A fitted model's guesses for real and hypothetical materials (not calculations).

ML-r2SCAN meta-GGA run on Mg0.43Zn0.27Al0.18Si0.12O1.21 glass (remark: a learned potential made the glass) finished: DC dielectric constant = 9.5
ML-r2SCAN meta-GGA run on Ni4MgTb(100) surface in F-43m, cubic finished: ΔE_S* (r2SCAN) = -3.03 eV
ML-r2SCAN+rVV10 run on Zn0.73In0.21Mg0.06O1.105 glass (remark: a learned potential made the glass) finished: formation energy relative to the pure elements = -1.65 eV/atom
ML-r2SCAN+rVV10 run on Bi8Cs2Se13 in P21/m, monoclinic finished: bulk modulus B = 31.3 GPa
ML-HSE06 hybrid DFT run on disilicon dinitride oxide (Si2ON2) in Cmc21, orthorhombic finished: high-frequency dielectric constant = 3.13
ML-r2SCAN with HSE06 band edges run on NbB2 contact on GaN(10-10) (remark: this method failed a lab check) finished: n-type barrier height = 0.75 eV
ML-r2SCAN+D3 run on As0.24Te0.09S0.67 glass (remark: a learned potential made the glass) finished: energy of formation (E_form) = 0.02 eV/atom
ML-HSE06 + spin-orbit coupling run on Ga0.4375Al0.5625Sb/AlAs heterojunction, coherently strained to (001)-oriented InAs (remark: this method failed a lab check) finished: conduction band lineup (AlAs measured from Al0.5625Ga0.4375Sb) = -0.59 eV
ML-r2SCAN meta-GGA run on Ac2MgO4 in I4/mmm finished: bulk modulus B = 139 GPa
ML-HSE06 hybrid DFT run on SmGa3O6(0001) surface in R-3, rhombohedral, from the bulk band edges (remark: 4f levels left out) finished: ionization potential = 6.88 eV
ML-r2SCAN meta-GGA run on amorphous Ga60Zn40 oxide (remark: a learned potential made the glass) finished: DC dielectric constant = 11.8
ML-r2SCAN meta-GGA run on CuZnSc2 in P21/m, monoclinic finished: E_form = -0.28 eV/atom